Estimates, from a fitted model

Table. ML-estimated ion-clamped dielectric constant.
InCl3 3.16
Ba2CdGa2Sb2P2 11.8
AlZn3InO6 3.54
tetragonal BiCaPO (P4/nmm) 10.7
Mn2Se4O11 3.91
Ca2FeSbSe5 9.1
CoSe3 17.3
CeCl4O12 2.88
Ag2CdGe0.55Sn0.45Se4 7.7
Pr6Se4ClN3 6.6
TeCl2 5.0
Pb1.83Mg0.51Nb1.49O6.39 5.7
P2/c Dy0.97Yb0.03TaO4 4.38
Ba0.68Sr0.32O 3.72
GaSi3H12N 2.90
Ta2Ag2Ge2TeO13 3.98
LiAgF3 4.14
SrBi2O4 4.66
SrGdI5 4.32
K3Y2B3O9 2.80
MoBr2 4.67
Zr0.3Sn0.7Te2 16.4
GdAl3O5.88S0.12 3.24
RbAlSe2 3.88
PdCl 6.9
Li2CdPbSe4 6.3
YbBaFe3O7 4.55
In0.97Ga0.03P 9.4
Pb3NiI2O9 4.90
Ni1.02S1.4O0.6 8.0
Al0.4Sc0.6N 6.8
tetragonal CaInAlS4 (I-4) 4.75